Machine-learning estimates, not calculations

Q: What does ML-estimated HSE06 hybrid DFT give for a Na interstitial neighboring an As-on-Si substitution in zinc-blende Si0.5Ge0.5 (chemically ordered alloy)?
A: The complex binding energy (Fermi level at the valence band maximum, > 0 is attractive) is -0.34 eV.

Q: What does estimated HSE06 hybrid DFT give for a Be interstitial neighboring Ge at a substitutional site in diamond cubic elemental silicon?
A: The complex binding energy (Fermi level in the middle of the gap, > 0 is attractive) is 0.09 eV.